This document contains no calculations or measurements, only machine-learned estimates of what each named method would give. Some random noise has been added.

In the ML-predicted r2SCAN description of the V3Si/SiGe(110) interface with the Ga_Si substitutional defect (remark: an idealized interface), the interfacial dopant segregation energy is -0.47 eV.
For Al on the Si sublattice at the buried interface of BaSi-covered Si(001) (remark: an idealized interface), ML-predicted r2SCAN gives the dopant segregation energy (positive if the dopant prefers the semiconductor interior to every interface site) as -1.2 eV.
The ML-predicted r2SCAN number for the segregation energy (minimum dopant energy over interface sites minus its energy within the semiconductor) of a single H interstitial where Ti5Ge3 (Mn5Si3 type) meets Ge(001) (remark: an idealized interface) is -1.1 eV.
The ML-predicted r2SCAN+rVV10 functional places the relaxed separation work for the Cd(0001)/lithium niobate-type LiNbO3(11-20) stack with B at 4.9 atoms per nm² between the layers (remark: this method failed a lab check: a work of adhesion's change between two substrates) at about 0.4 J/m2.
With the ML-predicted r2SCAN functional, the segregation energy for F at an interstitial site at the interface of Si(110) with an overlayer of Pd2Ga (remark: an idealized interface) works out to -1.0 eV.
When Ta(110) on WSi2(101) (molybdenum disilicide structure) with an amount of B equivalent to 0.14 ML between them (remark: not checked against measurements) is treated with ML-predicted r2SCAN, the work of adhesion (energy per area to part the interface into relaxed surfaces, leaving the impurity where the energy is lower) is about 4.12 J/m2.
ML-predicted HSE06 puts the defect binding energy (pair and separate parts all uncharged, positive means bound) for an extra Fe atom on the monolayer next to the Ru_W substitutional defect in monolayer WSe2 at 2.3 eV.
Going by ML-predicted r2SCAN, the work of adhesion (energy per area to part the interface into relaxed surfaces, leaving the impurity where the energy is lower) for the RuAl(110)/Re-ended rhenium diboride-type ReB2(0001) interface with Mg at 2/3 monolayer coverage (remark: not checked against measurements) should be 2.8 J/m².
We consider an extra Cl atom between lattice sites at the junction of NiAs and SiGe(001) (remark: an idealized interface), for which the ML-predicted r2SCAN segregation energy (minimum dopant energy over interface sites minus its energy within the semiconductor) is -3.05 eV.
For the C_Si substitutional defect at the boundary between Si(111) and a film of TiCu2Al (remark: an idealized interface), ML-predicted r2SCAN gives the segregation energy (best interface site versus semiconductor bulk, negative values favour pile-up) as -0.7 eV.
The ML-predicted HSE06 result for the binding energy (separated minus paired, all defects neutral) of the nearest-neighbour pair of a single S interstitial and the Li interstitial in HfO2 (P21/c) is 3.14 eV.
Based on ML-predicted HSE06, the defect-pair binding energy (all species neutral, positive for attraction) for a single Ba atom replacing Ga directly beside an interstitial H atom in Ga2O3 is estimated at 3.9 eV.
Question: For the Ru(0001)/SrF2(111) (fluorite structure) junction incorporating 7.0 atoms/nm² of Ti (remark: not checked against measurements), what is the film-substrate work of separation (including relaxation, with the impurity remaining on the surface where it is more stable) in ML-predicted r2SCAN? Answer: 1.0 J/m2.
For a layer of Pb(111) on a substrate of V-ended V2AlC(0001) (211 MAX structure) with 5.4 atoms/nm² of O sandwiched between them (remark: this method has passed no lab check, and failed one on pairs that react), the interfacial work of separation (both surfaces relaxed, impurity retained by the one that binds it more strongly) at the ML-predicted r2SCAN+rVV10 level of theory is about 1.2 J/m².
This section concerns a layer of Pt(001) on a substrate of delafossite-type PtCoO2(01-12) with a sheet density of 1.0e15 F atoms per cm² sandwiched between them (remark: this method has passed no lab check, and failed one on pairs that react), whose work of adhesion (energy per area to part the interface into relaxed surfaces, leaving the impurity where the energy is lower) in ML-predicted r2SCAN+rVV10 is 1.99 J/m².
For interstitial Ni at the junction of Sr and Ge(001) (remark: an idealized interface), ML-predicted r2SCAN gives the segregation energy per atom (most stable interface position minus a position inside the semiconductor) as -1.16 eV.
Going by ML-predicted HSE06, the pairwise binding energy for the nearest-neighbour configuration of the F_O substitutional defect and one P atom in place of a host O atom in InGaZnO4 (remark: all defects neutral) should be 1.73 eV.
